Surrogate-model predictions

Q: What does estimated HSE06 give for the Ag_Al-As_O complex in α-Al2O3 (remark: shallow levels aren't counted)?
A: The CBM-referenced depth of ε(0/-1) is 5.11 eV.

Q: What does estimated HSE06 give for a complex of the Si_Hf substitutional defect and Sc occupying one Hf site at nearest-neighbour separation in baddeleyite-type HfO2 (remark: shallow levels aren't counted)?
A: The transition level below conduction band (+1/0) is 5.19 eV.

Task: estimate the estimated HSE06 result for Be on C's site next to F on C's site in 4H-SiC (remark: shallow levels aren't counted).
Answer: ε(+2/+1) measured down from the conduction band edge 2.88 eV

Q: What does estimated HSE06 give for S occupying one N site as a nearest neighbour of P at a site normally held by Si in β-Si3N4 (P63/m) (remark: shallow levels aren't counted)?
A: The 0/-2 thermodynamic level below the CBM is 1.3 eV.

Task: estimate the surrogate HSE06 result for Si on the Ti site beside Ag substituting for Ti in anatase TiO2 (I41/amd) (remark: shallow levels aren't counted).
Answer: CBM-referenced depth of ε(+1/0) 2.84 eV

Q: What does surrogate HSE06 give for the La-on-Hf substitution as a nearest neighbour of Mo substituting for Hf in hafnon (HfSiO4) (remark: shallow levels aren't counted)?
A: The depth of the -2/-3 level below the CBM is 0.6 eV.

Q: What does ML-estimated HSE06 give for Cu on Zr's site next to W on Hf's site in Hf0.5Zr0.5O2 in hafnia's polar orthorhombic form, with Hf and Zr in alternate (001) planes (remark: shallow levels aren't counted)?
A: The energy of the -4/-5 transition below the conduction band bottom is 0.28 eV.

Q: What does ML-predicted HSE06 give for Cl replacing a P atom next to an extra, interstitial H atom in zinc-blende GaP (remark: shallow levels aren't counted)?
A: The CBM-referenced depth of ε(+3/+1) is 2.12 eV.

Task: estimate the estimated HSE06 result for Cl in place of one O atom paired with Y replacing a Zr atom in ZrSiO4 (I41/amd) (remark: shallow levels aren't counted).
Answer: charge transition level (+1/0) below the conduction band minimum 6.12 eV

Task: estimate the ML-estimated HSE06 result for a H interstitial beside Sc at an Y site in cubic Y2O3 (remark: shallow levels aren't counted).
Answer: ε(+2/+1) measured down from the conduction band edge 5.35 eV

Q: What does ML-predicted HSE06 give for the In_Zn-Si_O pair in wurtzite ZnO (P63mc) (remark: shallow levels aren't counted)?
A: The energy of the +3/+1 transition below the conduction band bottom is 2.06 eV.

Task: estimate the ML-HSE06 result for substitutional N on the Al sublattice next to substitutional Y on the Al sublattice in w-AlN (remark: shallow levels aren't counted).
Answer: charge transition level (-2/-3) below the conduction band minimum 1.04 eV

Q: What does surrogate HSE06 give for the first-neighbour pair formed by Ta occupying one B site and a single Si atom replacing As in zinc-blende BAs (remark: shallow levels aren't counted)?
A: The ε(0/-1) measured down from the conduction band edge is 0.03 eV.

Q: What does ML-predicted HSE06 give for Ca at a site normally held by Zn and W substituting for Zn on neighbouring sites in sphalerite ZnTe (remark: shallow levels aren't counted)?
A: The charge transition level (+1/0) below the conduction band minimum is 1.32 eV.

Q: What does ML-estimated HSE06 give for the C_As-W_Al pair in zinc-blende AlAs (remark: shallow levels aren't counted)?
A: The +1/0 thermodynamic level below the CBM is 1.12 eV.

Q: What does ML-predicted HSE06 give for substitutional Re on the Sr site with one La atom in place of a host Sr atom as its nearest neighbour in tetragonal SrTiO3 (remark: shallow levels aren't counted)?
A: The +5/+4 thermodynamic level below the CBM is 2.2 eV.